compound & symmetry & case & method & defect formation energy [eV] \\
\hline
monoclinic Cd₄MgB₂S₇ & #12 & neutral cadmium-site vacancy, Cd-rich & ML-DFT-r2SCAN & 0.51 \\